According to ML-HSE06, the (112) surface plane of BiCe₃Cl₄O₄ in Pmm2, no. 25 (from the bulk band edges) has an ionization energy of 5.4 eV.
At the ML-HSE06 level, the (110) surface plane of defect chalcopyrite In₂Te₄Zn (from the bulk band edges) shows an ionization energy of 5.8 eV.
According to ML-HSE06, the (010) surface of YScAl2O6 in Pmn21 (from the bulk band edges) has an ionization energy of 8.0 eV.
At the ML-HSE06 level, the (100) surface plane of O₅SiTm₂ in P1̄, no. 2 (from the bulk band edges) (remark: 4f levels left out) shows an ionization energy of 7.5 eV.
At the ML-HSE06 level, the (010) surface plane of HKO in Cmc2₁, no. 36 (from the bulk band edges) shows an ionization energy of 4.8 eV.
At the ML-HSE06 level, the (001) surface plane of NpPuSe₄Tl₂ in P2/m, no. 10 (from the bulk band edges) shows an ionization energy of 4.1 eV.
According to ML-HSE06, the (011̄11) surface plane of As₂Sr₃ in R3̄m, no. 166 (from the bulk band edges) has an ionization energy of 3.3 eV.
At the ML-r²SCAN+rVV10 level, the (112̄0) surface plane of Ba₃GdInSe₆ in R3̄c, no. 167 (from the bulk band edges) shows an ionization energy of 4.2 eV.
At the ML-r2SCAN level, the (201) surface plane of B₂Ca₂GeO₇ in P4̄2₁m, no. 113 (from the bulk band edges) shows an ionization energy of 6.6 eV.
At the ML-HSE06 level, the (100) surface plane of CrF₃ in C2/c, no. 15 (from the bulk band edges) shows an ionization energy of 10.1 eV.
According to ML-r2SCAN, the (130) surface of Lu2Zr4O11 in Cm (from the bulk band edges) has an ionization energy of 6.6 eV.
At the ML-HSE06 level, the (102) surface plane of BrO₃PSr in P2₁/c, no. 14 (from the bulk band edges) shows an ionization energy of 8.0 eV.
At the ML-r²SCAN+U level, the (112̄0) surface plane of ordered Li₂HfW₀.₁₂₅Mo₀.₈₇₅O₆ in R3, no. 146 (from the bulk band edges) shows an ionization energy of 7.8 eV.
At the ML-HSE06 level, the (111̄) surface plane of O₅TaV in C2/c, no. 15 (from the bulk band edges) shows an ionization energy of 9.9 eV.
According to ML-r²SCAN+rVV10, the (110) surface plane of TeZn in P4/nmm, no. 129 (from the bulk band edges) has an ionization energy of 5.1 eV.
At the ML-HSE06 level, the (001) surface of TiS4 in C2/c (from the bulk band edges) shows an ionization energy of 5.5 eV.
At the ML-HSE06 level, the (101) surface plane of Ag₄F₉Li₂O₆V₃ in Pnma, no. 62 (from the bulk band edges) shows an ionization energy of 7.4 eV.
According to ML-HSE06, the (010) surface plane of AsNO in P2₁/c, no. 14 (from the bulk band edges) has an ionization energy of 7.5 eV.
According to ML-HSE06, the (001) surface of BiScO3 in Pnma (from the bulk band edges) has an ionization energy of 5.7 eV.
At the ML-r²SCAN+U level, the (110) surface of LaGa2O5 in Pbam (from the bulk band edges) shows an ionization energy of 6.3 eV.
According to ML-r2SCAN, the (010) surface plane of CaCuO₄ in C2/m, no. 12 (from the bulk band edges) has an ionization energy of 5.2 eV.
According to ML-r2SCAN, the (101) surface plane of H₅IrNa₂ in Pnma, no. 62 (from the bulk band edges) has an ionization energy of 4.6 eV.
At the ML-HSE06 level, the (011) surface plane of GeMnO₅Ti in Pnma, no. 62 (from the bulk band edges) shows an ionization energy of 6.6 eV.
According to ML-HSE06, the (100) surface plane of InO₇P₂Rb in P2₁/c, no. 14 (from the bulk band edges) has an ionization energy of 8.2 eV.